Estimates from a network trained on simulations for possibly hypothetical materials (not simulated directly):

At the ML-r2SCAN level, O₅₁Y₂Zr₂₄ (Pmm2) shows a static dielectric constant of 34.4. According to ML-r2SCAN+U and HSE06, delta-lithium aluminum oxide has a static dielectric constant of 12.4. At the ML-r2SCAN+U and HSE06 level, CoNbNiO₆Sr (Pc) shows a static dielectric constant of 19.3. At the ML-r2SCAN and r2SCAN+rVV10 level, O₂Se₃Sr₆Te (C2/m) shows a static dielectric constant of 12.0. According to ML-r2SCAN, SrCaSi2F12 (P-42m) has a static dielectric constant of 5.60. According to ML-r2SCAN, Ag₂S₆Sc₂Zr (P3̄1m) has a static dielectric constant of 26.5. According to ML-r2SCAN and HSE06, AgNb₈O₃₁Yb₇ (Pmmn) has a static dielectric constant of 30.9. According to ML-HSEsol, MgZnSe2 (I-42d) has a static dielectric constant of 7.7.